1. Nb2SbMn3 (R-3m): ML-r²SCAN free-carrier plasma frequency 2.2 eV
2. Ba2BiAuS5 (Cmc21), La on Ba's site, in the growth that favours it most: ML-r2SCAN+rVV10 with HSE06 band edges (remark: further charges may be stable) E$_{form}$ (E$_F$ at midgap) 0.0 eV